tetragonal Zr₂TiPd₄Sb₄ (zirconium titanium palladium antimonide) in I4̄2m, no. 121 / ML-r²SCAN / polaron mass for electrons 0.9 mₑ
monoclinic SrZrV₂O₈ (strontium zirconium vanadium oxide) in C2/m, no. 12 / ML-r²SCAN / polaron mass for electrons 3.6 mₑ
KNdW2O8 in C2/c / ML-r²SCAN / polaron mass for electrons 11 mₑ
tetragonal Ra₂Mg₂BiPO in I4mm, no. 107 / ML-r2SCAN+rVV10 and r2SCAN / polaron mass for electrons 0.25 mₑ
cubic AgPdF₃ (silver palladium fluoride) in Pm3̄m, no. 221 / ML-r²SCAN / polaron mass for electrons 1.4 mₑ
Au2AsAlSe4 in I-4 / ML-r²SCAN / polaron mass for electrons 0.4 mₑ
rhombohedral La₄Ti₃O₁₂ (lanthanum titanium oxide) in R3̄, no. 148 / ML-r²SCAN / polaron mass for electrons 12 mₑ
Cu2InLuTe2Se2 in C2 / ML-r2SCAN+rVV10 and r2SCAN / polaron mass for electrons 0.14 mₑ
monoclinic Sc₂BeZn₄O₈ (scandium beryllium zinc oxide) in P2₁/c, no. 14 / ML-r²SCAN / polaron mass for electrons 0.5 mₑ
trigonal ordered Mg₀.₂Zn₀.₈Te in P3m1, no. 156 / ML-r2SCAN+rVV10 and r2SCAN / polaron mass for electrons 0.14 mₑ
tetragonal SmBi₂O₄Br in P4/mmm, no. 123 / ML-r²SCAN / polaron mass for electrons 0.34 mₑ
K3Li2AcBi2P10 in P21/c / ML-r2SCAN+rVV10 and r2SCAN / polaron mass for electrons 0.7 mₑ
tetragonal SrBiO(AsO₄) in P4̄m2, no. 115 / ML-r²SCAN / polaron mass for electrons 1.5 mₑ
cubic Mg₄Al₆O₁₂S in I4̄3m, no. 217 / ML-r²SCAN / polaron mass for electrons 0.6 mₑ
La5Pa2AsO15 in C2221 / ML-r²SCAN / polaron mass for electrons 14 mₑ
monoclinic SrMg₂O₃ (strontium magnesium oxide) in Cc, no. 9 / ML-r²SCAN / polaron mass for electrons 0.6 mₑ